Machine-learning estimates, not calculations

| Formula | System | Functional | Remark | Result |
|---|---|---|---|---|
| 4H-SiC | interstitial N atom as a nearest neighbour of substitutional Mg on the Si site | surrogate HSE06 | - | binding energy (positive if they attract) (Mg_Si(-1) + N_i(0) → Mg_Si–N_i(-1)) 1.82 eV |
| silicon | complex of N in place of one Si atom and a Na atom at an interstitial site | ML-predicted HSE06 | - | binding energy of the pair in charge state +1 0.31 eV |
| zinc-blende SiGe | complex of one I atom in place of a host Si atom and Be substituting for Ge at nearest-neighbour separation, an ordered alloy | estimated HSE06 | shallow levels aren't counted | transition level below conduction band (+1/-1) 0.31 eV |
| hexagonal BN | C in place of one N atom paired with interstitial Na | ML-predicted HSE06 | - | fixed-charge binding energy (q = 0) 1.63 eV |